ML estimates (not first-principles results):

With ML-r2SCAN with spin–orbit coupling, we obtain for Lu₂CdO₄ (space group Pnma) a valence spin splitting of 0.00 meV.
With ML-r2SCAN with spin–orbit coupling, we obtain for V₂CaAg₂BaO₈ (space group P3̄) a valence spin splitting of 0.00 meV.
With ML-r2SCAN with spin–orbit coupling, we obtain for Fr2LiH3 (space group Cmcm) a valence spin splitting of 0.00 meV.
Calculations on C₆H₁₇I₃GeO₂As₂ (space group P1̄) with ML-r2SCAN with spin–orbit coupling yield a valence spin splitting of 0.00 meV.
Calculations on BaSiB₂Se₆ (space group P1) with ML-r2SCAN with spin–orbit coupling yield a valence spin splitting of 16.98 meV.
Calculations on Mg₃₀MnYO₃₂ (space group P4/mmm) with ML-r2SCAN with spin–orbit coupling yield a valence spin splitting of 0.00 meV.
With ML-r2SCAN with spin–orbit coupling, we obtain for Hf₂GeN₄ (space group P4₁22) a valence spin splitting of 0.31 meV.
With ML-r2SCAN with spin–orbit coupling, we obtain for GaY₃Se₆ (space group Cmc2₁) a valence spin splitting of 0.03 meV.
With ML-r2SCAN with spin–orbit coupling, we obtain for Rb2ZnGeTe4 (space group I-42m) a valence spin splitting of 0.00 meV.
Calculations on Y₆Mg₂BaO₁₂ (space group P6̄) with ML-r2SCAN with spin–orbit coupling yield a valence spin splitting of 0.01 meV.
Calculations on Ga-jadeite (GaNaSi₂O₆) with ML-r2SCAN with spin–orbit coupling yield a valence spin splitting of 0.00 meV.
With ML-r2SCAN with spin–orbit coupling, we obtain for Ge₁₅H₃₃I₈Br₄Cl₃O₃ (space group P1) a valence spin splitting of 11.25 meV.
Calculations on YCuCe₂S₅ (space group Pnma) with ML-r2SCAN with spin–orbit coupling yield a valence spin splitting of 0.01 meV.
Calculations on Na₄MnP₈PdO₁₆ (space group Pna2₁) with ML-r2SCAN with spin–orbit coupling yield a valence spin splitting of 0.00 meV.
With ML-r2SCAN with spin–orbit coupling, we obtain for Ca₂Rb₃SbO₆ (space group C2/m) a valence spin splitting of 0.00 meV.
Calculations on NH₄SnCl₃ (space group R3) with ML-r2SCAN with spin–orbit coupling yield a valence spin splitting of 1.93 meV.